Calculated results with some random noise added

{"formula": "monoclinic HfO2", "case": "Nb on Hf's site next to interstitial H", "xc": "approximate HSE06", "transition level below conduction band (+2/+1) [eV]": 2.09}
{"formula": "α-quartz SiO2", "case": "complex of S at an O site and an extra, interstitial Li atom", "xc": "approximate HSE06", "remark": "S_O–Li_i(+1) is lower with its parts further apart; the host may rearrange around S_O–Li_i(-1)", "+1/-1 transition level relative to the CBM (downward) [eV]": 1.59}